Machine-learning estimates, not calculations

Within ML-predicted HSE06, C substituting for Hf next to interstitial Be in polar orthorhombic HfO2 is found to have a binding energy for C_Hf(-2) + Be_i(+2) → C_Hf–Be_i(0) of 3.13 eV.
Li on Ga's site next to interstitial N in β-Ga2O3 in C2/m was studied in ML-estimated HSE06, where its binding energy associated with Li_Ga(-2) + N_i(0) → Li_Ga–N_i(-2) equals 0.45 eV.
The Mn_i-N_i complex in diamond cubic Si in Fd-3m was studied in estimated HSE06, where its energy gain upon Mn_i(+1) + N_i(-1) → Mn_i–N_i(0) equals 2.37 eV.
Ge in place of one Si atom paired with interstitial Li in β-Si3N4 was studied in estimated HSE06, where its binding energy (positive if they attract) (between neutral defects) equals 0.77 eV.
Interstitial H next to interstitial Zn in wurtzite ZnO in P63mc was studied in estimated HSE06, where its pair binding energy for a Fermi level at the valence band's top equals -0.88 eV.
H at an interstitial site as a nearest neighbour of the Ga_i defect in wurtzite GaN was studied in ML-HSE06, where its binding energy of the complex formed via Ga_i(+1) + H_i(+1) → Ga_i–H_i(+2) equals 1.2 eV.
Within ML-HSE06, Ge on W's site next to Mo on W's site in 2H-WSe2 in P63/mmc is found to have a binding energy (positive if they attract) (Ge_W(-2) + Mo_W(0) → Ge_W–Mo_W(-2)) of -0.21 eV.
Within ML-HSE06, one Cu atom in an interstitial position immediately neighbouring a single Cl atom replacing Ge in diamond-cubic Ge in Fd-3m is found to have a binding energy (positive if they attract) (Cl_Ge(-1) + Cu_i(+1) → Cl_Ge–Cu_i(0)) of 1.08 eV.